# Estimates from a network trained on simulations for materials that may not exist

| formula | symmetry | system | method | remark | result |
|---|---|---|---|---|---|
| B8Bi2Br3NaO18Sr4 | P4_2nm, tetragonal | - | ML-r2SCAN0 | - | static dielectric constant ε0 9.5 |
| Nb5BeSi2 | I4/mcm | Si and Nb on each other's sites, charge: 0 | ML-r2SCAN | - | total energy change on exchanging the positions of two nearby atoms 3.85 eV |
| Co3Ir(0001) slab | P6_3/mmc, hexagonal | - | ML-PBEsol | - | specific surface energy 2.57 J/m² |
| β-Al1.25In0.5Ga0.25O3/β-Al0.25In0.25Ga1.5O3 on β-Al0.75Ga1.25O3(010) | - | - | an ML model of a dielectric-dependent hybrid + spin-orbit coupling | this method failed a lab check | Ev(β-Al1.25In0.5Ga0.25O3) - Ev(β-Al0.25In0.25Ga1.5O3) -0.13 eV |